Formula & Method & Interface energy per unit area [J m⁻²] \\
\hline
TiP on ZnTe(110) & ML-r2SCAN & 1.23 \\
VP contact to InP(100) & ML-r2SCAN & 1.36 \\
CoGa$_3$ contact to AlGaN$_2$(000$\bar{1}$) & ML-r2SCAN & 1.58 \\
ScPt3 on Si(001), with segregated Y & ML-r2SCAN & -0.55 \\
Nb3Au2 on AlGaAs2(110) & ML-r2SCAN & 0.79 \\
V$_3$Ir contact to AlGaSb$_2$(001) & ML-r2SCAN & 1.17 \\
MgLa contact to Ge(100) & ML-r2SCAN & -1.79 \\
Mo$_3$Ga contact to GaP(110) & ML-r2SCAN & 1.36 \\
LaSe contact to Si(111) & ML-r2SCAN & 0.74 \\
Mo$_3$Os contact to O-terminated diamond(100) & ML-r2SCAN & -1.49 \\
RhTe$_2$ contact to Si(111) & ML-r2SCAN & 0.18 \\
K on 4H-SiC(0001) & ML-r2SCAN & 2.26 \\
NiAl contact to 3C-SiC(100) & ML-r2SCAN & 2.05 \\
La$_2$Sn$_5$ contact to BAs(001) & ML-r2SCAN & -0.03 \\
Sr contact to AlN(10$\bar{1}$0) & ML-r2SCAN & 1.43 \\
Ag on 3C-SiC(110) & ML-r2SCAN & 2.52 \\
Tm contact to CdZnTe$_2$(001) & ML-r2SCAN & -1.80 \\
VRh contact to CdS(000$\bar{1}$) & ML-r2SCAN & 0.18 \\
HfGe contact to AlSb(001) & ML-r2SCAN & 1.03 \\
YAu contact to α-Ga$_2$O$_3$(0001) & ML-r2SCAN & -4.55 \\
V$_3$Ge contact to BeTe(110) & ML-r2SCAN & 1.25 \\
PdCu3 on GaP(001) & ML-r2SCAN & 0.76 \\
AuGa contact to Si(110), with Te segregated at the interface & ML-r2SCAN & 0.80 \\
PdSi on β-Ga2O3(-201) & ML-r2SCAN & -0.31 \\